the cadmium palladium bromide CdPdBr$_5$ (C2/c) was studied in ML-r²SCAN+rVV10, where its ħω_p (intraband, unscreened) equals 2.75 eV.
Within ML-r²SCAN, Pt$_6$NiFeInAl (P3) is found to have a lowest Drude plasma frequency of 2.88 eV.
BiCu$_2$O$_6$P (Pnma) was studied in ML-r²SCAN and HSE06, where its band strength A of the most intense IR absorption equals 1374 km/mol.
Within ML-r²SCAN+rVV10, Li2CaF4 (Pmmn) is found to have a speed of sound (longitudinal) of 6.22 km s⁻¹.